# Estimates from a network trained on simulations for materials that may not exist (not calculations)

According to ML-DFT (r2SCAN), Ce2NiRhZn4 in Amm2 has a daylight transmission at 10 nm thickness of 21.5 %.

At the ML-DFT (r2SCAN) level, the Pt-Ga compound Pt₃Ga₂ in P6₃/mmc, #194 shows a daylight transmission at 10 nm thickness of 18.3 %.

At the ML-DFT (r2SCAN) level, AcY8PuS10 in P-62m shows a daylight transmission at 10 nm thickness of 66.1 %.

According to ML-DFT (r2SCAN), SeGaPdAu in P3̄m1, #164 has a daylight transmission at 10 nm thickness of 33.4 %.

According to ML-DFT (r2SCAN), the Co-Ga-In compound Co₂GaIn in Fm3̄m, #225 has a daylight transmission at 10 nm thickness of 30.4 %.

According to ML-DFT (r2SCAN), titanium niobium nitride (Ti₂Nb₂N₃) in Pmma, #51 has a daylight transmission at 10 nm thickness of 22.8 %.

According to ML-DFT (r2SCAN), the Hf-Pt compound Hf₃Pt in P4/mmm, #123 has a daylight transmission at 10 nm thickness of 23.1 %.

According to ML-DFT (r2SCAN), the Sr-La-Zr-Al compound SrLa₂Zr₃Al₇ in P3, #143 has a daylight transmission at 10 nm thickness of 21.0 %.

According to ML-DFT (r2SCAN), the Mo-Au-Y compound Mo₃Au₂Y in P4/mmm, #123 has a daylight transmission at 10 nm thickness of 18.2 %.

According to ML-DFT (r2SCAN), LaYTm7Ga7Rh8 in C2/m has a daylight transmission at 10 nm thickness of 26.8 %.

At the ML-DFT (r2SCAN) level, Cu4Al in I4/m shows a daylight transmission at 10 nm thickness of 58.1 %.

At the ML-DFT (r2SCAN) level, Y₁₀Mg₈Ni₄Pd₃Pt₆ in Cm, #8 shows a daylight transmission at 10 nm thickness of 29.5 %.